Note: every value here is a machine-learned estimate of the named method's result; none was calculated or measured. Some random noise has been added.

As for the B interstitial in the first coordination shell of C on the Si sublattice in ZrSiO4 (I41/amd) (remark: all defects neutral), the binding energy with ML-HSE06 comes out at about 3.4 eV.
In the ML-HSE06 description of a complex of a vacancy left by a missing O atom and Se occupying one O site at nearest-neighbour separation in La2O3 (P-3m1) (remark: all defects neutral), the pair binding energy is about 0.3 eV.
For a vacancy decorated with three Mg on adjacent substitutional sites in Si after capturing an interstitial vanadium atom, ML-HSE06 gives the interstitial binding energy (relative to the existing neutral cluster and a distant neutral interstitial, positive if bound) as 1.87 eV.
ML-HSE06 pairwise binding energy for a single Sc interstitial with a single Ru interstitial as its nearest neighbour in Si2N2O (Cmc21) (remark: all defects neutral): 2.31 eV.
ML-HSE06 defect binding energy (pair and separate parts all uncharged, positive means bound) for the Ag interstitial with a single Ta atom replacing Ge as its nearest neighbour in SiGe, ordered as zinc blende (the real alloy is random): 0.9 eV.
The ML-r2SCAN+rVV10 number for the work of separation (relaxed separated slabs minus the joined interface, per unit area, with the impurity on its preferred side) of the interface between Pt(111) and andalusite-type Al2SiO5(001) containing 12.3 B atoms per square nanometre (remark: this method failed a lab check: a work of adhesion's change between two substrates) is about 1.7 J/m2.
The interface segregation energy (lowest-energy interface site minus semiconductor bulk site) that ML-r2SCAN assigns to the NbO/Si(111) interface with a single vanadium interstitial (remark: an idealized interface) is -1.62 eV.
The ML-HSE06 data give the pair binding energy for Pd occupying one Si site as a nearest neighbour of substitutional P on the Si site in SiGe, ordered as zinc blende (the real alloy is random) (remark: all defects neutral) as 1.36 eV.
